## Ba9TiSn2O15 (#146)
ML-DFT-r2SCAN results
K_0: 84 GPa

## Al0.55Ge0.45O1.725 glass
ML-DFT-r2SCAN results
remark: a learned potential made the glass
predicted electronic band gap taking tail states into account: 3.71 eV

## BAsO3Se (#1), diffusion of interstitial O, ion charge: -2, path: the easiest
ML-r2SCAN on a learned potential's paths results
migration energy: 0.66 eV

## InDy3O6(010) (#2)
ML-RPBE results
H adsorption energy (RPBE): 0.10 eV

## C5H6IN3O2 (P212121)
ML-DFT-r2SCAN results
static relative permittivity: 4.58

## amorphous Si22Ga4S63Se11
ML-r2SCAN+D3 results
remark: a learned potential made the glass
form. energy: -0.43 eV atom⁻¹

## Y5Si3 contact on β-Ga2O3(010)
ML-DFT-r2SCAN results
energy per unit interface area: -2.66 J m⁻²

## Zn5O4(111) (#7)
ML-DFT-r2SCAN results
surface energy: 0.87 J m⁻²

## two-layer CuI2O6
ML-r2SCAN+rVV10 results
remark: this method failed a lab check
work of adhesion (W_ad): 0.712 J m⁻²

## MgCoAs2O7(20-1) (#5), from the bulk band edges
ML-DFT-HSE06 results
ionisation energy: 8.59 eV

## K2NaTlBr6 (R32), at 300 K
ML-r2SCAN+rVV10 results
isotopically pure lattice thermal conductivity: 0.38 W m-1 K-1

## Mg3In2GaAs3Se3 (Pmn21)
ML-DFT-HSE06 results
ΔE_f: -0.85 eV atom⁻¹